Machine-learning estimates, not calculations

Pnma Cr3C(010)/Pnma Pt2Ge3(001) | estimated r2SCAN+rVV10 | work of separation 4 J/m²
Ca-terminated CaZrO3(010) with a Hf(0001) overlayer | estimated r2SCAN+rVV10 (remark: this method failed a lab check: a work of adhesion's change between two substrates) | work of separation 1.8 J/m²
OsO2(110) with a Pd(001) overlayer | estimated r2SCAN+rVV10 (remark: this method has passed no lab check, and failed one on pairs that react) | work of separation 2.1 J/m²
Fm-3m Yb(111) on P42/nmc Nb4O5(201) | estimated r2SCAN+rVV10 | work of separation 1.7 J/m²
P4/mmm NbIr(101)/I4/mcm TiSb2(110) | estimated r2SCAN+rVV10 | work of separation 3 J/m²
Pm-3m Cu3Au(111) on Fm-3m Pd(111) | estimated r2SCAN+rVV10 | work of separation 3.8 J/m²
Fm-3m NbN(100) on P-3m1 Ta2C(01-11) | estimated r2SCAN+rVV10 | work of separation 3.2 J/m²
P-421m BaTe3(101) on P63/m Si3N4(10-10) | estimated r2SCAN+rVV10 | work of separation 1.1 J/m²
P63/mmc Hf(0001) on Pnma GdScO3(100) | estimated r2SCAN+rVV10 (remark: this method failed a lab check: work of separation) | work of separation 2.7 J/m²
P6_3/mmc InSe(0001)/Fm-3m ThO2(111) | estimated r2SCAN+rVV10 | work of separation 0.5 J/m²
I4/m Zr5Te4(100)/I4/mmm Pt2Si(101) | estimated r2SCAN+rVV10 | work of separation 1.3 J/m²
P-1 Mg2V2O7(001)/P-4m2 AlInP2(100) [zincblende (110)] | estimated r2SCAN+rVV10 | work of separation 0.9 J/m²
W(110) on YPO4(100) (zircon structure) | estimated r2SCAN+rVV10 (remark: this method failed a lab check: a work of adhesion's change between two substrates) | work of separation 1 J/m²
P-6m2 WC(10-11)/Pm-3n Cr3Si(110) | estimated r2SCAN+rVV10 | work of separation 5.2 J/m²
I4/mmm HfH2(101)/Pnma PtSi(011) | estimated r2SCAN+rVV10 | work of separation 2.6 J/m²
R-3c GaF3(0001) on Pnna SnWO4(010) | estimated r2SCAN+rVV10 | work of separation 0.8 J/m²